ML-r²SCAN+rVV10 with HSE06 band edges gives F-43m ErNiSb(110) on Pmn21 Ag3PSe4(010) (remark: 4f levels left out) a valence-band offset (ErNiSb minus Ag3PSe4) of 0.75 eV.